Surrogate-model predictions

ML-r2SCAN+rVV10 gives P4/nmm CuMnAs(001) on P4/nmm BaHI(001) (remark: this method failed a lab check: work of separation) an interfacial work of separation of 0.45 J/m2.

ML-r2SCAN+rVV10 predicts that Ta-terminated tungsten carbide-type TaN(10−11) covered by Ce(001) (remark: this method has passed no lab check, and failed one on pairs that react) has an interfacial work of separation of 3.16 J/m2.

ML-r2SCAN+rVV10 gives tetragonal ZnGeP₂(100)/rhombohedral KPrO₂(10-14) an interfacial work of separation of 0.77 J/m2.

ML-r2SCAN+rVV10 gives L12 VRh₃(110)/antifluorite Ir₂P(110) an interfacial work of separation of 4.92 J/m2.

ML-r2SCAN+rVV10 gives cubic TiNiSn(100)/hexagonal InN(11-20) an interfacial work of separation of 3.01 J/m2.

ML-r2SCAN+rVV10 gives cubic YSe(100)/tetragonal SrGa₄(112) an interfacial work of separation of 1.02 J/m2.

ML-r2SCAN+rVV10 predicts that B-terminated HfB₂(0001) covered by Cr(110) (remark: this method has passed no lab check, and failed one on pairs that react) has an interfacial work of separation of 5.57 J/m2.

ML-r2SCAN+rVV10 gives cubic Nb₃Pt(100)/orthorhombic YGe(010) an interfacial work of separation of 3.32 J/m2.

ML-r2SCAN+rVV10 predicts that P213 CoSi(100) on P42/mnm V8N(100) has an interfacial work of separation of 4.92 J/m2.

ML-r2SCAN+rVV10 predicts that P6/mmm SrPd5(0001) on P63mc GaN(10-10) (remark: this method failed a lab check: work of separation) has an interfacial work of separation of 2.55 J/m2.

ML-r2SCAN+rVV10 predicts that Pnma TiB(101) on Pm-3m BaSnO3(100) (remark: this method failed a lab check: work of separation) has an interfacial work of separation of 3.63 J/m2.

ML-r2SCAN+rVV10 predicts that hexagonal YCu₅(10-10)/η′-Cu₆Sn₅(110) has an interfacial work of separation of 2.7 J/m2.

ML-r2SCAN+rVV10 predicts that I4/mcm V5Si3(110) on Pm-3m TmMg(110) has an interfacial work of separation of 3.08 J/m2.

ML-r2SCAN+rVV10 predicts that TiSi(210) covered by Al(111) (remark: this method has passed no lab check, and failed one on pairs that react) has an interfacial work of separation of 2.11 J/m2.

ML-r2SCAN+rVV10 gives tetragonal YB₄(001)/B2 VTc(111) an interfacial work of separation of 4.98 J/m2.

ML-r2SCAN+rVV10 gives P63/mmc La(0001) on R-3m B13C2(0001) an interfacial work of separation of 3.65 J/m2.

ML-r2SCAN+rVV10 predicts that cubic ScAl₃(111)/trigonal MgAl₂C₂(0001) (remark: this method failed a lab check: work of separation) has an interfacial work of separation of 1.67 J/m2.

ML-r2SCAN+rVV10 predicts that Fm-3m Ir(100) on Pm-3m TbZn(111) has an interfacial work of separation of 4.82 J/m2.

ML-r2SCAN+rVV10 gives tetragonal TiSb₂(101)/tetragonal WB(112) an interfacial work of separation of 2.45 J/m2.

ML-r2SCAN+rVV10 gives rock-salt TbAs(100)/orthorhombic RuP₂(010) (remark: this method failed a lab check: work of separation) an interfacial work of separation of 1.34 J/m2.

ML-r2SCAN+rVV10 gives orthorhombic NaAlF₄(010)/rhombohedral LaAlO₃(01-12) an interfacial work of separation of 0.88 J/m2.

ML-r2SCAN+rVV10 gives cubic ScSb(100)/cubic BaS(100) (remark: this method failed a lab check: work of separation) an interfacial work of separation of 0.45 J/m2.

ML-r2SCAN+rVV10 gives tetragonal MoSi₂(101)/TaN(10-10) (P-6m2) an interfacial work of separation of 2.22 J/m2.

ML-r2SCAN+rVV10 predicts that orthorhombic TiSi(001)/B2 YAg(110) has an interfacial work of separation of 2.33 J/m2.

ML-r2SCAN+rVV10 gives D0a TaNi₃(010)/tetragonal NbAs(001) an interfacial work of separation of 4.75 J/m2.

ML-r2SCAN+rVV10 predicts that C40 TaGe₂(0001)/cubic VN(100) has an interfacial work of separation of 1.98 J/m2.

ML-r2SCAN+rVV10 predicts that trigonal Ge₂Sb₂Te₅(0001)/hexagonal Li₃P(10-10) has an interfacial work of separation of 0.41 J/m2.

ML-r2SCAN+rVV10 gives cubic TmAu(110)/orthorhombic Nb₃B₄(101) an interfacial work of separation of 3.2 J/m2.

ML-r2SCAN+rVV10 predicts that Pmn21 WTe2(001) on F-43m CdSe(100) (remark: this method failed a lab check: work of separation) has an interfacial work of separation of 0.34 J/m2.

ML-r2SCAN+rVV10 gives hexagonal V₂AlC(10-10)/TiO₂(110) (P4₂/mnm) (remark: this method failed a lab check: work of separation) an interfacial work of separation of 1.6 J/m2.

ML-r2SCAN+rVV10 predicts that Ni(001) on MoB(112) (α-MoB structure) (remark: this method has passed no lab check, and failed one on pairs that react) has an interfacial work of separation of 4.69 J/m2.

ML-r2SCAN+rVV10 gives cubic ZrMo₂(110)/hexagonal TaB₂(10-11) an interfacial work of separation of 4.18 J/m2.